Estimates, from a fitted model

# ML-estimated band gap [eV]; ML-estimated bulk modulus K [GPa]
Al0.1Ga0.9S | 2.67 33.7
K0.8Ag0.2YSe3O8 | 3.34 30.9
Al0.6Bi1.4O3 | 3.15 76
La2 Ru2 S7 | 0.67 90
Sb2Se2.35S0.65 | 1.21 29.4
Br1 Ca3 F7 Rb2 | 8.07 45.6
Cd3 La6 O31 Re2 Se6 | 3.23 72
KGdSe4 | 1.63 35.1
As3 Ca2 Co1 Mg1 | 0.66 56
Sr2Ca0.25Zn0.75O3 | 4.39 99
Cs3 I1 S10 V6 | 0.73 31.6
Fe4SiC4 | 0.74 205
As2 Cs1 Na1 Se4 | 1.80 15.9
Al1 P3 Sr3 | 1.58 49.3
Ag1 K2 O4 Yb1 | 2.09 67
SnBrF | 3.51 22.2
In3 Rb3 Se20 Si7 | 2.37 22.4
Na0.2Cs0.8Ag2PS4 | 2.99 39.2
PbSe0.4O0.6 | 0.84 46.3
B1 Gd1 O8 Ta2 | 4.87 180
Na10 Nb2 O14 Pb1 Sr2 | 3.35 70
Mn2Ge0.9Si0.1S4 | 2.41 56
Cs1.2Rb1.8Yb2Br9 | 3.08 14.0
Cd3Te2 | 0.79 36.5
Ca5 Fe14 Te26 | 0.06 35.3
Ca1 Nb2 O9 Sc2 | 4.15 160
Cd5.9P7Ru0.1 | 1.06 67
NaGd0.98Sb0.02S2 | 3.55 46.2
C2 O17 P6 | 7.83 24.7
Mg2Zn0.9Hg0.1Te3 | 2.58 41.2
RbSn0.4Pb1.6Br5 | 3.14 14.7
As1 In1 Na3 P1 | 1.15 31.7